Surrogate-model predictions

Crystal, Method, Remark, Work of separation [J/m²]
I4/mmm NbGa3(001) on Fm-3m GeTe(100), estimated r2SCAN+rVV10, this method failed a lab check: work of separation, 1.39
Ca(111)/ScB₂(11-20) junction, estimated r2SCAN+rVV10, -, 2.12
CuS₂(100)/hexagonal NbN(10-10) junction, estimated r2SCAN+rVV10, -, 0.63
BaAg₂(011)/Ir₃Si₄(100) junction, estimated r2SCAN+rVV10, -, 1.82
Pt₃Sn(111) on PbWO₄(001) (scheelite structure), estimated r2SCAN+rVV10, this method failed a lab check: a work of adhesion's change between two substrates, 0.71
ScPd₃(100)/LaMg₂(100) junction, estimated r2SCAN+rVV10, -, 3.12
HoTl(111)/ZrB₁₂(111) junction, estimated r2SCAN+rVV10, -, 3.7
TiAl(001)/Cu₂ZnSnS₄(001) junction, estimated r2SCAN+rVV10, this method failed a lab check: work of separation, 3.97
Pm-3m SrHg(110) on P213 PdGa(110), estimated r2SCAN+rVV10, -, 2.13
Zr₅Al₃C(0001)/hexagonal MoS₂(0001) junction, estimated r2SCAN+rVV10, this method failed a lab check: work of separation, 1.38
SrMg₂As₂(0001)/Ge₂Sb₂Te₅(0001) junction, estimated r2SCAN+rVV10, -, 0.55
Ca₂ZnN₂(001)/ScF₃(100) junction, estimated r2SCAN+rVV10, -, 0.44
hexagonal MoS₂(0001)/Na₄OI₂(001) junction, estimated r2SCAN+rVV10, -, 0.24
I4/mmm Gd2BiO2(001) on Fd-3m YNi2(100), estimated r2SCAN+rVV10, -, 2.44
Pd₃Te₂(010)/NbAu₂(10-10) junction, estimated r2SCAN+rVV10, -, 3.41
Co₂MnGa(110)/cubic C(110) junction, estimated r2SCAN+rVV10, this method failed a lab check: work of separation, 4.41
Pm-3m PrB6(111) on Pm-3m Ti3AlN(100), estimated r2SCAN+rVV10, -, 2.65
P-3m1 Ti2O(01-11) on C2/m NbSb2(20-1), estimated r2SCAN+rVV10, -, 2.4
Fe₄N(100)/HfH₂(112) junction, estimated r2SCAN+rVV10, -, 3.28
P63/mmc Mg(10-10) on Fm-3m ZrB12(100), estimated r2SCAN+rVV10, -, 2.7
BiTi₈O₇(010)/MgIn₂S₄(100) junction, estimated r2SCAN+rVV10, this method failed a lab check: work of separation, 1.25
C2/c YNbO4(22-1) on Pmn21 Cu2CdGeS4(010), estimated r2SCAN+rVV10, -, 0.66
Ba₂ZrO₄(001)/YPtSb(100) junction, estimated r2SCAN+rVV10, -, 0.8
SrS₂(100)/As₂Te₃(001) junction, estimated r2SCAN+rVV10, -, 0.47